The numbers that follow are not calculations or measurements: all are machine-learned estimates of what the specified method would give. Some random noise has been added.

The ML-predicted r2SCAN functional places the interfacial segregation energy (energy at the preferred interface site, taking the semiconductor interior as zero) for a single Pt interstitial placed at the Er-on-Si(001) interface (remark: an idealized interface) at -3.24 eV.
For the energy of segregation (dopant at the optimal interface site minus dopant in the semiconductor) for an extra Co atom between lattice sites sitting between the amorphous Tb2O3 film and the Si(001) surface (remark: an idealized interface; a learned potential made the glass), the ML-predicted r2SCAN value is -1.3 eV.
The table lists the ML-predicted r2SCAN interfacial segregation energy for one Zr atom in an interstitial position placed at the VGe2 (CrSi2 type)-on-Si(111) interface (remark: an idealized interface) as about -2.53 eV.
The value we adopt for the ML-predicted r2SCAN segregation energy (minimum dopant energy over interface sites minus its energy within the semiconductor) of an interstitial Cr atom at the SiGe(001) face beneath a layer of amorphous Ti0.6Zn0.4O1.6 (remark: an idealized interface; a learned potential made the glass) is -0.7 eV.
Using ML-predicted r2SCAN, we find that the interfacial segregation energy (energy at the preferred interface site, taking the semiconductor interior as zero) for interstitial Nb at the plane of contact between Cd and Ge(001) (remark: an idealized interface) is about -1.8 eV.
For a system consisting of interstitial Sc sitting between the ZrPt3 film and the Si(111) surface (remark: an idealized interface), the ML-predicted r2SCAN dopant segregation energy (best interface site relative to the semiconductor interior, negative if the interface is preferred) is about -2.3 eV.
For a system consisting of N on the Si sublattice at the V3Ge/Si(111) interface (remark: an idealized interface), the ML-predicted r2SCAN dopant segregation energy (best interface site relative to the semiconductor interior, negative if the interface is preferred) is -3.8 eV.
Method: ML-predicted r2SCAN; property: energy of segregation (dopant at the optimal interface site minus dopant in the semiconductor); structure: a single N interstitial at the junction of amorphous HfO2 and Si(001) (remark: an idealized interface; a learned potential made the glass); value: -1.0 eV.
With ML-predicted r2SCAN, the segregation energy for the Ge_Si substitutional defect at the Na/Si(001) interface (remark: an idealized interface) is -0.53 eV.
For B substituting for Si at the buried interface of Cr-covered SiGe(110) (remark: an idealized interface), the segregation energy (energy change on moving the dopant from inside the semiconductor to its most stable interface site) at the ML-predicted r2SCAN level of theory is -0.6 eV.
The ML-predicted r2SCAN prediction for the segregation energy (final minus initial energy as the dopant leaves the semiconductor interior for the best interface site) of an extra Na atom between lattice sites at the Si(001) face beneath a layer of amorphous Al2Hf2O7 (remark: an idealized interface; a learned potential made the glass) is -3.4 eV.
We report the ML-predicted r2SCAN segregation energy per atom (most stable interface position minus a position inside the semiconductor) for one Mg atom in place of a host Si atom sitting between the amorphous Ca0.8Ge0.2O1.2 film and the SiGe(001) surface (remark: an idealized interface; a learned potential made the glass) as -0.85 eV.
For interstitial Zn at the plane of contact between Ti (hcp) and Ge(001) (remark: an idealized interface), the ML-predicted r2SCAN solute segregation energy (energy with the dopant at its preferred interface site less that with it in the semiconductor) is -2.6 eV.
The ML-predicted r2SCAN result for the segregation energy (energy change on moving the dopant from inside the semiconductor to its most stable interface site) of an extra Ta atom between lattice sites at the interface that Si(001) forms with Cu (fcc) (remark: an idealized interface) is -1.4 eV.
The entry for a single Zn interstitial at the interface of Cr (bcc) on Si(111) (remark: an idealized interface) records the ML-predicted r2SCAN energy of segregation (dopant at the optimal interface site minus dopant in the semiconductor) as about -2.11 eV.
The ML-predicted r2SCAN result for the segregation energy per atom (most stable interface position minus a position inside the semiconductor) of an extra Pt atom between lattice sites placed at the Ru (hcp)-on-SiGe(110) interface (remark: an idealized interface) is -1.9 eV.
